Approximate values from a learned model for real and hypothetical materials (not simulated directly)

Formula  Space group  Theory  Absorption cross section per unit volume of a small sphere in water from 400 to 700 nm [μm²/μm³]
La<sub>2</sub>RuAgN  P4/mmm  ML-r2SCAN meta-GGA  23.4
Ti<sub>6</sub>Zn<sub>5</sub>In  Immm  ML-r2SCAN meta-GGA  16.2
ThNbNiGe<sub>3</sub>  P6<sub>3</sub>/mmc  ML-r2SCAN meta-GGA  11.4
La2MgMn2  Immm  ML-r2SCAN meta-GGA  19.9
Ho<sub>3</sub>Cu<sub>3</sub>AlSi<sub>2</sub>  P-62m  ML-r2SCAN meta-GGA  13.8
La<sub>5</sub>PtSi<sub>2</sub>  Pbam  ML-r2SCAN meta-GGA  18.5
Eu2V3In9Te17  R-3m  ML-r²SCAN+rVV10  6.93
Sr<sub>2</sub>Fe<sub>2</sub>Ge  C2/c  ML-r2SCAN meta-GGA  19.9